Machine-learning estimates, not calculations

a film of Pnma TiSi(001) on Fd3̄m C(110) was studied in ML-estimated r2SCAN+rVV10 (remark: this method failed a lab check: work of separation), where its work per unit area to separate the interface into two free surfaces equals 3.52 J/m².

Within ML-estimated r2SCAN+rVV10, a film of Pm3̄m YAg(110) on Pm3̄m HoTl(111) is found to have a work per unit area to separate the interface into two free surfaces of 1.93 J/m².

Within ML-estimated r2SCAN+rVV10, LiF(110) covered by Ir(111) (remark: this method failed a lab check: a work of adhesion's change between two substrates) is found to have a reversible work per unit area to separate the interface into two free surfaces of 0.63 J/m².

a film of P4₁2₁2 SiO₂(101) on P3̄m1 SrMg₂Bi₂(0001) was studied in ML-estimated r2SCAN+rVV10, where its work per unit area to separate the interface into two free surfaces equals 1.97 J/m².

Within ML-estimated r2SCAN+rVV10, Fm-3m Ir(111) on R-3m LiRhO2(0001) (remark: this method failed a lab check: work of separation) is found to have a work per unit area to separate the interface into two free surfaces of 1 J/m².

Within ML-estimated r2SCAN+rVV10, a film of P6₃/mmc Cd(101̄0) on Im3̄m W(100) is found to have a work per unit area to separate the interface into two free surfaces of 3.02 J/m².

Within ML-estimated r2SCAN+rVV10, I41md NbP(001) on Pbca ZnAs(100) (remark: this method failed a lab check: work of separation) is found to have a work per unit area to separate the interface into two free surfaces of 2.68 J/m².

Within ML-estimated r2SCAN+rVV10, P3121 GeO2(10-11) on F-43m BP(110) is found to have a work per unit area to separate the interface into two free surfaces of 1.52 J/m².

Within ML-estimated r2SCAN+rVV10, Ni₂B(112) covered by Pd(111) (remark: this method has passed no lab check, and failed one on pairs that react) is found to have a reversible work per unit area to separate the interface into two free surfaces of 4.07 J/m².

Within ML-estimated r2SCAN+rVV10, a film of Fd3̄m MgCu₂(111) on Fm3̄m TbN(100) (remark: this method failed a lab check: work of separation) is found to have a work per unit area to separate the interface into two free surfaces of 1.75 J/m².

a film of I4₁md NbP(101) on P4₂/mnm RuO₂(110) was studied in ML-estimated r2SCAN+rVV10, where its work per unit area to separate the interface into two free surfaces equals 2.8 J/m².

a film of P6₃/mmc PtSb(101̄0) on P3̄m1 Co₂AlSi₂(0001) was studied in ML-estimated r2SCAN+rVV10, where its work per unit area to separate the interface into two free surfaces equals 1.48 J/m².

Within ML-estimated r2SCAN+rVV10, P63/mmc Be(10-11) on I4/mmm La2O2Te(102) (remark: this method failed a lab check: work of separation) is found to have a work per unit area to separate the interface into two free surfaces of 0.65 J/m².

Within ML-estimated r2SCAN+rVV10, a film of P6₃/mmc NiSb(101̄1) on Pnnm RuSb₂(110) (remark: this method failed a lab check: work of separation) is found to have a work per unit area to separate the interface into two free surfaces of 1.8 J/m².

Within ML-estimated r2SCAN+rVV10, Pm-3m PdCu3(110) on P6/mmm CoSn(0001) is found to have a work per unit area to separate the interface into two free surfaces of 3.15 J/m².

Within ML-estimated r2SCAN+rVV10, a film of P3̄1m Ta₂N(101̄0) on R3̄m KDyS₂(101̄4) (remark: this method failed a lab check: work of separation) is found to have a work per unit area to separate the interface into two free surfaces of 1.49 J/m².

Within ML-estimated r2SCAN+rVV10, Fm-3m SrO(100) on F-43m AlSb(110) is found to have a work per unit area to separate the interface into two free surfaces of 0.71 J/m².

Within ML-estimated r2SCAN+rVV10, a film of I4/mcm Ni₂B(101) on Fm3̄m Mg₂Sn(110) (remark: this method failed a lab check: work of separation) is found to have a work per unit area to separate the interface into two free surfaces of 2.54 J/m².

Within ML-estimated r2SCAN+rVV10, a film of R3c Ag₃AsSe₃(112̄0) on I4/mmm BaO₂(110) is found to have a work per unit area to separate the interface into two free surfaces of 0.48 J/m².

a film of Fdd2 Au₂O₃(110) on Fm3̄m RbF(100) was studied in ML-estimated r2SCAN+rVV10, where its work per unit area to separate the interface into two free surfaces equals 0.99 J/m².

a film of P4₂/mnm IrO₂(110) on P4₂/mnm TaO₂(110) was studied in ML-estimated r2SCAN+rVV10, where its work per unit area to separate the interface into two free surfaces equals 2.88 J/m².

Within ML-estimated r2SCAN+rVV10, a film of Pm3̄m ErMg(111) on I4/mcm TiSb₂(112) is found to have a work per unit area to separate the interface into two free surfaces of 2.65 J/m².

Within ML-estimated r2SCAN+rVV10, a film of I4/m Nb₅Te₄(110) on I4/mcm Mo₂B(211) is found to have a work per unit area to separate the interface into two free surfaces of 2.08 J/m².

I-42d CuGaS2(110) on R3c BiAlO3(11-20) was studied in ML-estimated r2SCAN+rVV10, where its work per unit area to separate the interface into two free surfaces equals 1.34 J/m².